Values estimated by a neural network:

Compound; Functional; Remark; Result
a-Ge19Si10Se71; ML-r2SCAN+D3; a learned potential made the glass; predicted gap without tail states 1.8 eV
amorphous Si44Se31S25; ML-r2SCAN+D3; a learned potential made the glass; predicted gap without tail states 2.2 eV
a-Ge7Te93; ML-HSE06; a learned potential made the glass; predicted gap without tail states 1.1 eV
a-Ta0.41Ti0.27Si0.22Mg0.1O1.354N0.501; ML-r2SCAN; a learned potential made the glass; predicted gap with tail states 2.3 eV